Machine-learning estimates, not calculations

formula & theory & remark & W$_{sep}$ [J/m2] \\
\hline
trigonal Ti$_{2}$O (10$\bar{1}$0) covered by orthorhombic CoB (110) & surrogate r²SCAN+rVV10 & - & 5.49 \\
cubic Cu$_{3}$Au (110) covered by cubic YB$_{12}$ (110) & surrogate r²SCAN+rVV10 & - & 3.22 \\
Fm-3m Al(100) on P3m1 CuScS2(11-20) & surrogate r²SCAN+rVV10 & this method failed a lab check: work of separation & 0.95 \\
Fm-3m Al(111) on Pm-3m CoAl(110) & surrogate r²SCAN+rVV10 & - & 3.12 \\
tetragonal MgF$_{2}$ (100) covered by rhombohedral MgAl$_{2}$Se$_{4}$ (0001) & surrogate r²SCAN+rVV10 & - & 0.18 \\
tetragonal MoO$_{2}$ (100) covered by hexagonal Zr$_{5}$Al$_{3}$C (0001) & surrogate r²SCAN+rVV10 & - & 2.85 \\
orthorhombic YGe (111) covered by rhombohedral Ni$_{3}$S$_{2}$ (10$\bar{1}$1) & surrogate r²SCAN+rVV10 & - & 1.8 \\
zinc-blende ZnTe (110) covered by fcc Pb (111) & surrogate r²SCAN+rVV10 & this method failed a lab check: work of separation & 0.4 \\
rhombohedral GaF$_{3}$ (01$\bar{1}$2) covered by tetragonal HfO$_{2}$ (001) & surrogate r²SCAN+rVV10 & - & 1.7 \\
cubic LuRh$_{2}$ (110) covered by CsCl-type NdZn (110) & surrogate r²SCAN+rVV10 & - & 3.44 \\
CrB-type NiB (111) covered by orthorhombic RuB$_{2}$ (110) & surrogate r²SCAN+rVV10 & - & 3.38 \\
cubic Laves phase PrPt$_{2}$ (100) covered by cubic Nb$_{3}$Sn (111) & surrogate r²SCAN+rVV10 & - & 3.61 \\